Estimated by a model fitted to DFT

Compound  Theory  Remark  Work of separation [J/m²]
Ca(001)/W-terminated WC(0001) interface  ML-predicted r2SCAN+rVV10  this method has passed no lab check, and failed one on pairs that react  2.11